Surrogate-model predictions for known or invented materials (not simulated directly).

Calculations on a trigonal Sc$_2$C(0001) contact on orthorhombic YScO$_3$(100) with ML-r2SCAN+rVV10 with HSE06 band edges (remark: this method failed a lab check) yield a Schottky barrier Φ$_n$ of 1.62 eV. With ML-r2SCAN+rVV10 with HSE06 band edges, we obtain for P-6m2 LiPd(10-10) on R-3m RbTmO2(10-11) (remark: this method failed a lab check; 4f levels left out) a Schottky barrier Φ$_n$ of 2.07 eV. With ML-r2SCAN+rVV10 with HSE06 band edges, we obtain for a hexagonal TaB$_2$(0001) contact on cubic Mg$_2$Ge(111) (remark: this method failed a lab check) a Schottky barrier Φ$_n$ of -0.11 eV. With ML-r2SCAN+rVV10 with HSE06 band edges, we obtain for Pm-3n Nb3Sn(111) on Fm-3m Na2Se(111) (remark: this method failed a lab check) a Schottky barrier Φ$_n$ of 0.18 eV. With ML-r2SCAN+rVV10 with HSE06 band edges, we obtain for a cubic NbIr$_3$(110) contact on tetragonal ZnF$_2$(100), fit 3 (remark: this method failed a lab check) a Schottky barrier Φ$_n$ of 1.76 eV. Calculations on Pm-3m BaNbO3(111) on I-42d CuPN2(100) with ML-r2SCAN+rVV10 with HSE06 band edges (remark: this method failed a lab check) yield a Schottky barrier Φ$_n$ of 2.09 eV. Calculations on an orthorhombic CuSe$_2$(101) contact on cubic AlSb(110) with ML-r2SCAN+rVV10 with HSE06 band edges (remark: this method failed a lab check) yield a Schottky barrier Φ$_n$ of 1.10 eV. Calculations on a cubic Co(111) contact on orthorhombic Li$_2$PdO$_2$(001) with ML-r2SCAN+rVV10 with HSE06 band edges (remark: this method failed a lab check) yield a Schottky barrier Φ$_n$ of 1.34 eV. Calculations on a cubic YPd$_3$(110) contact on tetragonal Bi$_2$OS$_2$(001) with ML-r2SCAN+rVV10 with HSE06 band edges (remark: this method failed a lab check) yield a Schottky barrier Φ$_n$ of -0.28 eV. Calculations on a cubic Cu(100) contact on tetragonal AcOBr(001) with ML-r2SCAN+rVV10 with HSE06 band edges (remark: this method failed a lab check) yield a Schottky barrier Φ$_n$ of 1.50 eV. With ML-r2SCAN+rVV10 with HSE06 band edges, we obtain for a cubic Ir(100) contact on orthorhombic In$_4$Se$_3$(010) (remark: this method failed a lab check) a Schottky barrier Φ$_n$ of 0.12 eV. Calculations on a hexagonal CuS(0001) contact on tetragonal HfGeO$_4$(001) with ML-r2SCAN+rVV10 with HSE06 band edges (remark: this method failed a lab check) yield a Schottky barrier Φ$_n$ of 1.18 eV. Calculations on a hexagonal TaB$_2$(0001) contact on hexagonal WSe$_2$(0001) with ML-r2SCAN+rVV10 with HSE06 band edges (remark: this method failed a lab check) yield a Schottky barrier Φ$_n$ of 0.60 eV. With ML-r2SCAN+rVV10 with HSE06 band edges, we obtain for a cubic NdMg$_2$(110) contact on tetragonal PrOCl(001) (remark: this method failed a lab check; 4f levels left out) a Schottky barrier Φ$_n$ of 1.11 eV. Calculations on a trigonal Ta$_2$N(0001) contact on trigonal La$_2$O$_3$(0001) with ML-r2SCAN+rVV10 with HSE06 band edges (remark: this method failed a lab check) yield a Schottky barrier Φ$_n$ of 1.15 eV. With ML-r2SCAN+rVV10 with HSE06 band edges, we obtain for a cubic Ir$_2$P(111) contact on triclinic HfZrO$_4$(110) [baddeleyite (110)], fit 2 (remark: this method failed a lab check) a Schottky barrier Φ$_n$ of 2.40 eV. Calculations on a tetragonal TiAl(101) contact on orthorhombic AlGaN$_2$(100) [wurtzite (11-20)], fit 2 with ML-r2SCAN+rVV10 with HSE06 band edges (remark: this method failed a lab check) yield a Schottky barrier Φ$_n$ of 1.73 eV. With ML-r2SCAN+rVV10 with HSE06 band edges, we obtain for a trigonal Ni$_2$In$_3$(10$\bar{1}$0) contact on cubic CaS(100) (remark: this method failed a lab check) a Schottky barrier Φ$_n$ of 1.07 eV. With ML-r2SCAN+rVV10 with HSE06 band edges, we obtain for a tetragonal IrO$_2$(100) contact on tetragonal Mg$_2$NF(101) (remark: this method failed a lab check) a Schottky barrier Φ$_n$ of 2.56 eV. Calculations on Pm-3n Nb3Pt(111) on F-43m InAs(110) with ML-r2SCAN+rVV10 with HSE06 band edges (remark: this method failed a lab check) yield a Schottky barrier Φ$_n$ of -0.29 eV. Calculations on a tetragonal Ta$_2$Se(001) contact on monoclinic GdTaO$_4$(11$\bar{1}$) with ML-r2SCAN+rVV10 with HSE06 band edges (remark: this method failed a lab check; 4f levels left out) yield a Schottky barrier Φ$_n$ of 1.66 eV. Calculations on a tetragonal RuO$_2$(110) contact on hexagonal K$_3$P(10$\bar{1}$1), fit 3 with ML-r2SCAN+rVV10 with HSE06 band edges (remark: this method failed a lab check) yield a Schottky barrier Φ$_n$ of 0.42 eV. With ML-r2SCAN+rVV10 with HSE06 band edges, we obtain for a tetragonal NbGa$_3$(101) contact on orthorhombic Te$_2$SO$_7$(010) (remark: this method failed a lab check) a Schottky barrier Φ$_n$ of 0.97 eV. Calculations on a tetragonal FePt(001) contact on cubic CuBr(100) with ML-r2SCAN+rVV10 with HSE06 band edges (remark: this method failed a lab check) yield a Schottky barrier Φ$_n$ of 1.49 eV.